Surrogate-model predictions

1. Be(0001)/TaB(010) stack: surrogate r2SCAN+rVV10 work of separation W<sub>sep</sub> 4.4 J/m^2
2. Cmc21 ZrGeTe4(010) on P4/nmm TmOI(001): surrogate r2SCAN+rVV10 work of separation W<sub>sep</sub> 0.2 J/m^2